Surrogate-model predictions

cubic Ca(110)/C15 YPt$_{2}$(100) junction / ML-r2SCAN+rVV10 / work of separation W$_{sep}$ 2.42 J/m^2
β-Ta$_{2}$N(10$\bar{1}$0)/tetragonal Ni$_{2}$B(110) junction / ML-r2SCAN+rVV10 / work of separation W$_{sep}$ 4.61 J/m^2
rock-salt InTe(111)/orthorhombic VB(001) junction / ML-r2SCAN+rVV10 / work of separation W$_{sep}$ 1.77 J/m^2
D03 LaMg$_{3}$(110)/cubic TaIr$_{3}$(110) junction / ML-r2SCAN+rVV10 / work of separation W$_{sep}$ 4.03 J/m^2
Pm-3m CoAl(110) on I4/mmm Sr2ZnN2(001) / ML-r2SCAN+rVV10 (remark: this method failed a lab check: work of separation) / work of separation W$_{sep}$ 0.93 J/m^2
tetragonal TaTe$_{4}$(100)/monoclinic Pd$_{5}$B$_{2}$(201) junction / ML-r2SCAN+rVV10 / work of separation W$_{sep}$ 1.54 J/m^2
fluorite CaF$_{2}$(111)/orthorhombic SrZnO$_{2}$(001) junction / ML-r2SCAN+rVV10 / work of separation W$_{sep}$ 1.38 J/m^2
tetragonal TiAl$_{3}$(101)/WC-type MoP(0001) junction / ML-r2SCAN+rVV10 / work of separation W$_{sep}$ 4.25 J/m^2
hexagonal PtSn(10$\bar{1}$0)/orthorhombic BaCu$_{2}$Se$_{2}$(100) junction / ML-r2SCAN+rVV10 (remark: this method failed a lab check: work of separation) / work of separation W$_{sep}$ 1.46 J/m^2
cubic CsPbF$_{3}$(110)/tetragonal ScVO$_{4}$(101) junction / ML-r2SCAN+rVV10 / work of separation W$_{sep}$ 0.73 J/m^2
Pmmn RuB2(100) on Fm-3m Ir(111) / ML-r2SCAN+rVV10 / work of separation W$_{sep}$ 4.67 J/m^2
cubic BaTe(100)/α-CdP$_{2}$(010) junction / ML-r2SCAN+rVV10 / work of separation W$_{sep}$ 0.59 J/m^2
rhombohedral NiS(11$\bar{2}$0)/orthorhombic Ta$_{5}$B$_{6}$(010) junction / ML-r2SCAN+rVV10 / work of separation W$_{sep}$ 3.17 J/m^2
orthorhombic Pd$_{3}$Te$_{2}$(010)/cubic GaP(110) junction / ML-r2SCAN+rVV10 (remark: this method failed a lab check: work of separation) / work of separation W$_{sep}$ 1.07 J/m^2
cubic RbI(110)/monoclinic Al$_{2}$O$_{3}$(100) junction / ML-r2SCAN+rVV10 / work of separation W$_{sep}$ 0.25 J/m^2
Pt3Sn(111) on Ca-ended CaTiO3(010) (orthorhombic perovskite structure) / ML-r2SCAN+rVV10 (remark: this method failed a lab check: a work of adhesion's change between two substrates) / work of separation W$_{sep}$ 1.05 J/m^2